the ML MoSe2/NbN(100) interface was studied in ML-r2SCAN+rVV10, where its unrelaxed work of adhesion equals 1.05 J/m².